{"formula": "TiK2I2Cl4", "sg": "I4/mmm", "xc": "ML-r2SCAN+rVV10", "electron DOS effective mass [m0]": 6.4}
{"formula": "Rb2BaPaSe4", "sg": "P2/m", "xc": "ML-r2SCAN+rVV10", "electron DOS effective mass [m0]": 5.6}
{"formula": "CsCaInCl2F4", "sg": "P31m", "xc": "ML-r2SCAN+rVV10", "electron DOS effective mass [m0]": 0.64}
{"formula": "CoHCO3", "sg": "P21/c", "xc": "ML-r2SCAN+U+rVV10", "electron DOS effective mass [m0]": 19.3}
{"formula": "NaZnO", "sg": "P3", "xc": "ML-r2SCAN+rVV10", "electron DOS effective mass [m0]": 0.65}
{"formula": "Li2YbGePbF11", "sg": "P42/mnm", "xc": "ML-DFT-r2SCAN", "electron DOS effective mass [m0]": 26.5}
{"formula": "AuK2Br5", "sg": "I4mm", "xc": "ML-r2SCAN+rVV10", "electron DOS effective mass [m0]": 2.9}
{"formula": "PaCa2Br6", "sg": "I41/acd", "xc": "ML-r2SCAN+rVV10", "electron DOS effective mass [m0]": 7.0}
{"formula": "Mg3Na2H8", "sg": "C2/m", "xc": "ML-DFT-r2SCAN", "electron DOS effective mass [m0]": 0.79}
{"formula": "Cd4Y6Te11Se2", "sg": "R-3m", "xc": "ML-r2SCAN+rVV10", "electron DOS effective mass [m0]": 0.55}
{"formula": "RhBiBaSe4", "sg": "P21/m", "xc": "ML-r2SCAN+rVV10", "electron DOS effective mass [m0]": 1.17}
{"formula": "Al5K5Se6O4", "sg": "P31", "xc": "ML-DFT-r2SCAN", "electron DOS effective mass [m0]": 0.35}
{"formula": "Al2SrP2", "sg": "P63/mmc", "xc": "ML-DFT-r2SCAN", "electron DOS effective mass [m0]": 1.35}
{"formula": "In2Mo3O12", "sg": "Pbcn", "xc": "ML-r2SCAN+U", "electron DOS effective mass [m0]": 10.9}
{"formula": "GaSi3C3N", "sg": "Pm", "xc": "ML-DFT-r2SCAN", "electron DOS effective mass [m0]": 0.69}
{"formula": "ZrBa3S5", "sg": "I4/mcm", "xc": "ML-DFT-r2SCAN", "electron DOS effective mass [m0]": 1.88}
{"formula": "CdKCl3", "sg": "Pnma", "xc": "ML-DFT-r2SCAN", "electron DOS effective mass [m0]": 0.45}
{"formula": "C10H4O2S2", "sg": "P21/c", "xc": "ML-r2SCAN+rVV10", "electron DOS effective mass [m0]": 4.7}
{"formula": "UTiSrO6", "sg": "P-31c", "xc": "ML-DFT-r2SCAN", "electron DOS effective mass [m0]": 29}
{"formula": "CuBiO2F", "sg": "Cc", "xc": "ML-r2SCAN+rVV10", "electron DOS effective mass [m0]": 5.1}
{"formula": "BiGeO4", "sg": "P-1", "xc": "ML-DFT-r2SCAN", "electron DOS effective mass [m0]": 1.49}
{"formula": "Li3Na2Rb3K4Cl12", "sg": "P-1", "xc": "ML-r2SCAN+rVV10", "electron DOS effective mass [m0]": 0.48}
{"formula": "HfK2Ge3F14", "sg": "Aem2", "xc": "ML-r2SCAN+rVV10", "electron DOS effective mass [m0]": 3.1}
{"formula": "RhFeMg4C2O11", "sg": "P1", "xc": "ML-r2SCAN+U", "electron DOS effective mass [m0]": 16.3}
{"formula": "As5O7I", "sg": "P-62c", "xc": "ML-r2SCAN+rVV10", "electron DOS effective mass [m0]": 1.13}
{"formula": "GaY3O6", "sg": "Cmc21", "xc": "ML-DFT-r2SCAN", "electron DOS effective mass [m0]": 0.48}
{"formula": "Nd5As2O10Cl", "sg": "C2/m", "xc": "ML-DFT-r2SCAN", "electron DOS effective mass [m0]": 1.14}
{"formula": "HgAg2FCl3", "sg": "Cm", "xc": "ML-r2SCAN+rVV10", "electron DOS effective mass [m0]": 0.38}
{"formula": "InAgK2F6", "sg": "R-3", "xc": "ML-DFT-r2SCAN", "electron DOS effective mass [m0]": 0.55}
{"formula": "Pr2MnO2Se2", "sg": "P-4m2", "xc": "ML-DFT-r2SCAN", "electron DOS effective mass [m0]": 1.79}
{"formula": "KTl2TaS4", "sg": "Pmn21", "xc": "ML-r2SCAN+rVV10", "electron DOS effective mass [m0]": 2.27}
{"formula": "Sc2Te3", "sg": "R-3m", "xc": "ML-r2SCAN+rVV10", "electron DOS effective mass [m0]": 2.03}